Estimated by a model fitted to DFT

We ran surrogate r2SCAN+rVV10 on Pm-3m NbIr3(100) on P63/mmc V2AlC(0001) and found that its ideal work of separation (W_sep) is 6.22 J/m^2.
We ran surrogate r2SCAN+rVV10 on NiAs(10-10) on top of CaNb2O4(010) (remark: this method failed a lab check: work of separation) and found that its ideal work of separation (W_sep) is 1.43 J/m^2.
When Hf(0001) on WSi2(001) (molybdenum disilicide structure) is calculated with surrogate r2SCAN+rVV10 (remark: this method has passed no lab check, and failed one on pairs that react), the separation work is 4.31 J/m^2.
We ran surrogate r2SCAN+rVV10 on CrB(010) on top of BaHI(001) (remark: this method failed a lab check: work of separation) and found that its ideal work of separation (W_sep) is 0.73 J/m^2.
We ran surrogate r2SCAN+rVV10 on Pb(100) on top of CdAs2O6(10-10) (remark: this method failed a lab check: work of separation) and found that its ideal work of separation (W_sep) is 1 J/m^2.
When La(111) deposited on zabuyelite-structured Li2CO3(001) is calculated with surrogate r2SCAN+rVV10 (remark: this method failed a lab check: a work of adhesion's change between two substrates), the separation work is 0.53 J/m^2.
We ran surrogate r2SCAN+rVV10 on PdF4(110) on top of Ge2As2Te5(0001) and found that its ideal work of separation (W_sep) is 0.95 J/m^2.
We ran surrogate r2SCAN+rVV10 on TiC(100) on top of wurtzite CuI(10-10) (remark: this method failed a lab check: work of separation) and found that its ideal work of separation (W_sep) is 0.71 J/m^2.
When trigonal SiO2(10-10) on top of TlCl(110) is calculated with surrogate r2SCAN+rVV10, the ideal work of separation (W_sep) is 1.51 J/m^2.
When AgMg(110) deposited on W5Si3-structured Mo5Si3(101) is calculated with surrogate r2SCAN+rVV10 (remark: this method has passed no lab check, and failed one on pairs that react), the separation work is 2.43 J/m^2.
When P21/c TaON(100) on R-3m B(01-12) is calculated with surrogate r2SCAN+rVV10, the ideal work of separation (W_sep) is 2.95 J/m^2.
We ran surrogate r2SCAN+rVV10 on PrMg2(100) on top of AuI(001) (remark: this method failed a lab check: work of separation) and found that its ideal work of separation (W_sep) is 1.8 J/m^2.